Surrogate-model predictions

We ran ML-r2SCAN+rVV10 on the ZrCoBi (100)/silicon (100) interface and found that its separation work is 2.4 J/m².
We ran ML-r2SCAN+rVV10 on the Pt₃Si (101̄)/BiAlO₃ (112̄0) interface (remark: this method failed a lab check: work of separation) and found that its separation work is 2.2 J/m².
When R-3 CaSnO3(0001) on P21/m ZrSe3(001) is calculated with ML-r2SCAN+rVV10, the separation work is 0.4 J/m².
We ran ML-r2SCAN+rVV10 on Pbcn Mo2C(111) on P-6m2 NbN(10-11) and found that its separation work is 4.3 J/m².
We ran ML-r2SCAN+rVV10 on Pm-3m YB6(111) on Fm-3m Co2MnSn(100) and found that its separation work is 3.3 J/m².
When P42/nmc ZrO2(100) on P63mc ZnO(11-20) is calculated with ML-r2SCAN+rVV10, the separation work is 1.6 J/m².
When the NiMnSb (100)/cubic cadmium selenide (110) interface is calculated with ML-r2SCAN+rVV10 (remark: this method failed a lab check: work of separation), the separation work is 1.3 J/m².
When the YRh₂ (100)/cesium chloride (100) interface is calculated with ML-r2SCAN+rVV10 (remark: this method failed a lab check: work of separation), the separation work is 0.7 J/m².